Properties predicted by machine learning for possibly hypothetical materials:

Q: What does ML-r2SCAN+rVV10 give for C2/c Li3TaO4(001) on an Imm2 SrSi6N8(100) substrate?
A: The interface dipole (ID) is -1.44 eV.

Task: estimate the ML-r2SCAN+rVV10 result for I-42d MgGeAs2(110) on a R-3m TlSbTe2(10-11) substrate.
Answer: interface dipole (ID) 0.39 eV

Task: estimate the ML-r2SCAN+rVV10 result for P63/mmc C(0001) on a Fm-3m GeTe(100) substrate.
Answer: interface dipole (ID) -0.24 eV

Q: What does ML-r2SCAN+rVV10 give for P6/mmm MgB2(10-10) on a Pnma CaZrO3(010) substrate?
A: The interface dipole (ID) is 1.53 eV.

Task: estimate the ML-r2SCAN+rVV10 result for P63/mcm Hf5Ge3(0001) on a Pnna GeWO4(010) substrate.
Answer: interface dipole (ID) -1.23 eV

Task: estimate the ML-r2SCAN+rVV10 result for Pnma Cr3C2(101) on a Fm-3m LuN(100) substrate.
Answer: interface dipole (ID) 1.57 eV

Q: What does ML-r2SCAN+rVV10 give for Fm-3m Al(111) on I4/mmm SrO2(001)?
A: The interface dipole (ID) is 0.00 eV.

Task: estimate the ML-r2SCAN+rVV10 result for Cmcm Y3Ge4(001) on an I4/mmm Ba4Sb2O(001) substrate.
Answer: interface dipole (ID) 0.66 eV

Q: What does ML-r2SCAN+rVV10 give for P4/nmm Ta2Se(001) on a Fm-3m PbF2(110) substrate?
A: The interface dipole (ID) is -0.06 eV.

Task: estimate the ML-r2SCAN+rVV10 result for Fm-3m Co(110) on I4/mmm K2MgH4(001).
Answer: interface dipole (ID) 3.74 eV

Task: estimate the ML-r2SCAN+rVV10 result for Fd-3m Ge(100) on an I41/amd Mg2NF(001) substrate.
Answer: interface dipole (ID) 1.83 eV

Task: estimate the ML-r2SCAN+rVV10 result for R-3m Bi2Te2Se(0001) on a P4/nmm SnO(001) substrate.
Answer: interface dipole (ID) 0.24 eV

Task: estimate the ML-r2SCAN+rVV10 result for Cmcm CaPtO3(110) on an I4/mmm XeF2(101) substrate.
Answer: interface dipole (ID) -0.58 eV

Q: What does ML-r2SCAN+rVV10 give for R-3m KDyS2(10-11) on R-3m CdCN2(01-12)?
A: The interface dipole (ID) is -0.73 eV.

Q: What does ML-r2SCAN+rVV10 give for Cmcm SnSe(010) on a Pm-3m BaSnO3(100) substrate?
A: The interface dipole (ID) is 0.11 eV.

Q: What does ML-r2SCAN+rVV10 give for R-3c LaCuO3(10-14) on a F-43m CdS(110) substrate?
A: The interface dipole (ID) is 0.08 eV.